Output of a DFT surrogate for real and hypothetical materials (not calculations).

amorphous Ga10Sb3Te38Se49
functional: ML-DFT-HSE06
remark: a learned potential made the glass
estimated gap without tail states: 1.43 eV

Si₀.₇₂Al₀.₂₈O₁.₃₃N₀.₃₅₃ glass
functional: ML-DFT-HSE06
remark: a learned potential made the glass
estimated gap with tail states: 4.91 eV

Si₀.₆₁Al₀.₃Ti₀.₀₉O₁.₃₂₃N₀.₃₅₂ glass
functional: ML-DFT-r2SCAN
remark: a learned potential made the glass
estimated gap with tail states: 2.31 eV

amorphous Ge28Sb14Se58
functional: ML-r²SCAN+D3
remark: a learned potential made the glass
estimated gap without tail states: 1.57 eV

amorphous Sb22Ge22Te56
functional: ML-r²SCAN+D3
remark: a learned potential made the glass
estimated gap without tail states: 0.95 eV

amorphous As77Sc23 oxide
functional: ML-DFT-r2SCAN
remark: a learned potential made the glass
estimated gap with tail states: 3.48 eV

34.8Y₂O₃-58.2SiO₂-7.1Al₂O₃ glass (mol%)
functional: ML-DFT-HSE06
remark: a learned potential made the glass
estimated gap with tail states: 5.62 eV

amorphous As63Y20Al17 oxide
functional: ML-DFT-r2SCAN
remark: a learned potential made the glass
estimated gap with tail states: 3.66 eV

Sc₂₈Ge₂₈S₄₄ glass
functional: ML-DFT-HSE06
remark: a learned potential made the glass
estimated gap without tail states: 2.49 eV

amorphous Al74Y19Si7 oxide
functional: ML-DFT-r2SCAN
remark: a learned potential made the glass
estimated gap with tail states: 4.28 eV

Ge₂₈S₇₂ glass
functional: ML-DFT-HSE06
remark: a learned potential made the glass
estimated gap without tail states: 3.15 eV

amorphous La84Sb16 oxide
functional: ML-DFT-HSE06
remark: a learned potential made the glass
estimated gap with tail states: 4.45 eV